{"compound": "HfGeMoO6", "space_group": "P4_2nm, no. 102", "method": "ML-r²SCAN+U", "bulk modulus [GPa]": 240}
{"compound": "MgAgAs", "space_group": "Fddd", "method": "ML-DFT-HSE06", "estimated band gap [eV]": 0.33}
{"compound": "amorphous cobalt-molybdenum-boron-nitrogen (24 at.% Co, 11 at.% Mo, 43 at.% B and 22 at.% N)", "method": "ML-DFT-r2SCAN", "remark": "a learned potential made the glass", "density [g/cm³]": 6.33}
{"compound": "(110)-oriented Cu(BF4)2 surface", "space_group": "C2/m, no. 12", "system": "from the bulk band edges", "method": "ML-DFT-HSE06", "ionization potential [eV]": 10.90}